Output of a DFT surrogate for materials that may not exist (not simulated directly).

crystalline IrNb on amorphous HfO2 with 7 O/nm² between them | ML-r²SCAN (remark: a learned potential made the glass; this method failed a lab check) | EWF 4.64 eV
amorphous Si28C35B16N21 at 2.341 g/cm³ | ML-r²SCAN (remark: a learned potential made the glass) | static dielectric constant 9.5
lithium strontium copper arsenide (LiSr$_{2}$CuAs$_{2}$) (space group Pmmn), Ba$_\text{Li}$ | ML-r2SCAN with HSE06 band edges (remark: further charges may be stable) | (0/+1) donor level above the valence band 0.97 eV
hafnium ruthenium silicide (HfRuSi) (space group P$\bar{6}$2m), V$_\text{Si}^{0}$, Si-rich | ML-r²SCAN | E$_{form}$ 3.05 eV
Cd impurity in Au at T = 450 K | ML-r²SCAN | grain boundary segregation free energy -0.24 eV
amorphous 52TiO$_{2}$·48GeO$_{2}$ | ML-r2SCAN with HSE06's shift (remark: a learned potential made the glass; this method failed a lab check) | predicted optical band gap (Tauc) 4.40 eV
LaFe$_{2}$Bi$_{5}$ intermetallic (space group P2$_{1}$/c) | ML-r2SCAN+rVV10 | enthalpy of formation -0.13 eV/atom
strontium yttrium tin nitride (Sr$_{2}$YSnN$_{3}$) (space group P2$_{1}$/m) | ML-r2SCANh | predicted energy gap 1.35 eV
Mn$_{2}$(SeO$_{3}$)F$_{2}$ (space group Pnma) | ML-r2SCAN+U | effective mass of a hole (m*$_{h}$) 9.9 m₀
zinc zirconium titanium nitride (Zn$_{4}$Zr$_{3}$TiN$_{8}$) (space group P3m1) | ML-r²SCAN | modulus of rigidity (G) 82 GPa
CoTeAs$_{2}$P (space group P2$_{1}$/c) | ML-r²SCAN | plasma frequency 1.34 eV
In$_{0.3125}$Ga$_{0.6875}$As$_{0.1875}$Sb$_{0.8125}$/In$_{0.8125}$Al$_{0.1875}$As$_{0.75}$Sb$_{0.25}$ heterostructure grown on In$_{0.5}$Al$_{0.5}$As$_{0.75}$Sb$_{0.25}$(001) | ML-HSE06 + spin-orbit coupling (remark: this method failed a lab check) | VBO (In$_{0.3125}$Ga$_{0.6875}$As$_{0.1875}$Sb$_{0.8125}$ − In$_{0.8125}$Al$_{0.1875}$As$_{0.75}$Sb$_{0.25}$) 0.46 eV
Nb$_{5}$B$_{6}$(010)/CuAlTe$_{2}$(001) stack | ML-r2SCAN+rVV10 (remark: this method failed a lab check) | work of separation (WoS) 2.46 J/m^2
V(110) on a monoclinic tungsten trioxide-type WO$_{3}$(010) substrate | ML-r2SCAN+rVV10 with HSE06 band edges | electron Schottky barrier -0.13 eV
Ag2CuSeO4 (space group P2/m) | ML-r2SCAN+U | effective mass of a hole (m*$_{h}$) 1.48 m₀
orthorhombic BaTiO$_{3}$(100)/MgI$_{2}$(0001) stack | ML-r2SCAN+rVV10 (remark: this method failed a lab check) | work of separation (WoS) 0.31 J/m^2